Compound & Space group & Case & Theory & Remark & Result \\
\hline
Fr2KNa2BeBr7 & P-1 & - & ML-r2SCAN+rVV10 shifted to the HSE06 gap & - & V-number 37.9 \\
Ba$_2$LaAmCo$_2$F$_{14}$ & Cmcm & - & ML-r2SCAN0 & - & average volume per atom 14.8 Å³ per atom \\
ordered Hg$_{0.25}$Mg$_{0.75}$Se & Pmn2$_1$ & Mg monovacancy, in the growth environment that most promotes this defect & ML-r2SCAN+rVV10 with HSE06 band edges & further charges may be stable & formation energy (charge +2, Fermi level at VBM) 0.71 eV \\
Rb$_2$Zr(AsO$_4$)$_2$ & P-3 & - & ML-r²SCAN & - & electron eff. mass (ab plane) 0.74 mₑ \\
MgZn$_2$Ga$_8$ & C2/m & - & ML-r²SCAN & - & CIELAB lightness 94.1 \\
Ca3Au7Sn4 & Imm2 & - & ML-r²SCAN & - & interband ε$_2$ at 1 eV 40.1 \\
CsCoAsPO$_7$ & P-1 & - & ML-r2SCAN+U shifted to the HSE06 gap & - & n(0) 1.71 \\
ordered Ca$_{0.25}$Sr$_{0.75}$O & Cmmm & - & ML-r2SCAN+rVV10 shifted to the HSE06 gap & - & birefringence at 589 nm 0.0019 \\
RuMnIrSi & F-43m & - & ML-r²SCAN & - & R at λ = 633 nm 46.9 % \\
monoclinic YSnAsTe3 & No. 11 & - & ML-r2SCAN+rVV10 & - & cohesion energy calculated with SO coupling 3.61 eV per atom \\
La$_6$PtSn$_2$S$_{14}$ & P3 & - & ML-r²SCAN & - & gravimetric heat capacity at constant volume (298 K) 0.310 J/(g K) \\
Ba$_{15}$TiO$_{17}$ & Pmm2 & - & ML-r²SCAN & - & r²SCAN bandgap excluding SOC 2.36 eV \\